Estimates, from a fitted model

# ML-estimated band gap energy [eV]; ML-estimated formation enthalpy [eV/atom]; ML-estimated Debye temperature θ_D [K]; ML-estimated thermal conductivity κ [W/(m K)]
InAs0.77Sb0.23 = 0.21 -0.24 230 8.0
NiS0.3O0.7 (R3m) = 1.73 -0.98 460 9
Gd2WO6 = 4.05 -3.23 380 2.7
Na2TlBi11S18 = 0.98 -0.44 190 0.65
Ca3As2O8 (P21/c) = 5.37 -2.62 450 2.8
Pb0.96Cd0.04I2 (P63mc) = 2.45 -0.60 100 0.49
Ca2ZnMoO6 = 2.73 -2.60 470 2.3
Cs2LiErI6 = 4.18 -1.70 120 0.42
La3BrO4 = 5.16 -3.64 310 3.6
CsInAs2O7 = 4.08 -1.74 310 2.3
Cs3.96Rb0.04PbI6 = 3.36 -1.44 94 0.31
Bi2TeSeS = 0.29 -0.28 170 0.64
Bi0.1Sb0.9SBr = 2.05 -0.49 160 0.8
K0.5Rb0.5Na2BN2 = 3.05 -0.64 350 2.0
Pb0.77Ge0.23Se = 0.33 -0.44 170 0.8
Os0.3Ru0.7AsS = 1.12 -0.55 450 10